Q: What does ML-r2SCAN meta-GGA give for Y2ScZrN4 (Imma)?
A: The bulk modulus B is 202 GPa.

Q: What does ML-r2SCAN meta-GGA give for Ni2W9Tc (P-3m1)?
A: The estimated energy band gap is 0.00 eV.